MgTe (space group P63/mmc), (10-14) surface by ML-r²SCAN+rVV10 → ionization energy 5.15 eV